Estimates for ideal, clean interfaces

cubic HoRh (110) on rhombohedral PdCoO2 (01-12) by ML-estimated r²SCAN+rVV10 => interfacial work of separation 3.1 J m⁻²
cubic ZrW2 (110) on cubic ScSe (100) by ML-estimated r²SCAN+rVV10 => interfacial work of separation 2.5 J m⁻²
cubic KH (100) on cubic K2Te (110) by ML-estimated r²SCAN+rVV10 => interfacial work of separation 0.3 J m⁻²
TiN (001) in contact with MoC (10−11) (tungsten carbide structure) by ML-estimated r²SCAN+rVV10 (remark: this method has passed no lab check, and failed one on pairs that react) => interfacial work of separation 2.4 J m⁻²